Machine-learning estimates for known or invented materials.

[ML-r2SCAN] BaBi₂Sb₇Sn₃Zr₄ [I4̄m2, no. 119]: predicted band-gap energy = 0.00 eV
[ML-r²SCAN+rVV10] Ba6Dy2VH8S14 [P-1] (remark: 4f levels left out): predicted band-gap energy = 1.15 eV
[ML-r2SCAN] KPBr6 [Fm-3m]: predicted band-gap energy = 0.43 eV
[ML-r2SCAN] SmOF [Pnma] (remark: 4f levels left out): predicted band-gap energy = 5.54 eV
[ML-r²SCAN+rVV10] NaY(SO4)2 [C2/m]: predicted band-gap energy = 5.95 eV
[ML-r²SCAN+rVV10] CH₃AlH₃F [R3m, no. 160]: predicted band-gap energy = 5.79 eV
[ML-r²SCAN+rVV10] As₇BiCe₂Ir₁₄O₄₈ [C2/m, no. 12]: predicted band-gap energy = 0.00 eV
[ML-r2SCAN] As₄Cu₄LaLi₄Sr [Imm2, no. 44]: predicted band-gap energy = 0.00 eV